These calculated values have been blurred a little, so none is exact

Formula & Case & Functional & Remark & (+1/-1) level measured from the valence band maximum [eV] \\
\hline
monoclinic HfO2 & S substituting for O next to Sc on the Hf sublattice & approximate HSE06 & a level of S_O–Sc_Hf may be missing & 1.88 \\